Formula  Symmetry  System  Method  Remark  Transition level above valence band (+1/0) [eV]
Ca2 Cd2 O9 Ta1 V1  P-6  substitutional fluorine impurity at the oxygen site (F<sub>O</sub>)  ML-r2SCAN with HSE06 band edges  further charges may be stable  3.11
Ca2SiO4  Pnma  Li on Ca's site  ML-DD-RSH-CAM  further charges may be stable  1.36
Ba3V2O8  R-3m  interstitial H  ML-r2SCAN with HSE06 band edges  further charges may be stable  3.89
Cl6 Er1 Fr2 Na1  Fm-3m  chlorine vacancy (V<sub>Cl</sub>)  ML-r2SCAN+rVV10 with HSE06 band edges  further charges may be stable; 4f levels left out  4.83
As2 K4 Zn1  R-3m  interstitial potassium (K<sub>i</sub>)  ML-r2SCAN+rVV10 with HSE06 band edges  further charges may be stable  1.40
ZnHgSe2  Pna21  interstitial Hg  ML-HSE06  further charges may be stable  1.06
K4CdBi2  R-3m  Bi vacancy  ML-r2SCAN with HSE06 band edges  further charges may be stable  0.90
Ag2In2Se3S  C2  Sn on In's site  ML-HSE06  further charges may be stable  1.15
Zn2GeSiN4  Pmn21  N vacancy  ML-HSE06  further charges may be stable  2.96
Ru1 Te2  Pnnm  substitutional bromine impurity at the tellurium site (Br<sub>Te</sub>)  ML-r2SCAN with HSE06 band edges  further charges may be stable  0.42
Ge1 S3 Si1  P2<sub>1</sub>/c  substitutional antimony impurity at the germanium site (Sb<sub>Ge</sub>)  ML-HSE06  further charges may be stable  1.84
monoclinic CaGa<sub>2</sub>O<sub>4</sub>  -  substitutional aluminum impurity at the gallium site (Al<sub>Ga</sub>)  ML-r2SCAN with HSE06 band edges  further charges may be stable  0.91